ML-r2SCAN with HSE06 band edges gives Y vacancy in YPaO4 (I41/a) (in the growth that favours it most) (remark: further charges may be stable) a formation energy with Fermi level in mid gap of 1.61 eV.
ML-r2SCAN with HSE06 band edges gives an O vacancy defect in Mg3Te2O9 (R-3c) (under the most favorable growth conditions for the defect) (remark: further charges may be stable) a formation energy with Fermi level in mid gap of 1.65 eV.
ML-r2SCAN with HSE06 band edges gives a native Ce interstitial in Al3CeO3F6 (Pnma) (under the most favorable growth conditions for the defect) (remark: further charges may be stable) a formation energy with Fermi level in mid gap of 4.56 eV.
ML-r2SCAN with HSE06 band edges gives a substitutional Mg impurity at the Sr site in SrH2As2O7 (C2/c) (under the most favorable growth conditions for the defect) (remark: further charges may be stable) a formation energy with Fermi level in mid gap of 1.18 eV.
ML-r2SCAN with HSE06 band edges gives a Mg antisite on the Al site in Cd2AlMgSb3 (Cm) (under the most favorable growth conditions for the defect) (remark: further charges may be stable) a formation energy with Fermi level in mid gap of 0.02 eV.
an ML model of the study of a defect (r2SCAN, against HSE06's band edges) gives a Cu interstitial in TiO2 (I4_1/amd) (remark: further charges may be stable) a defect's formation energy in mid-gap, under the growth that favours it of -0.37 eV.
an ML model of the study of a defect (r2SCAN+rVV10, against HSE06's band edges) gives a substitutional Si impurity at the O site in TiHf3TmLa3As4O24 (Pc) (remark: further charges may be stable) a defect's formation energy in mid-gap, under the growth that favours it of 6.01 eV.
ML-r2SCAN with HSE06 band edges gives a substitutional Cl impurity at the S site in ordered MgSe0.2S0.8 (I4/mmm) (under the most favorable growth conditions for the defect) (remark: further charges may be stable) a formation energy with Fermi level in mid gap of -0.64 eV.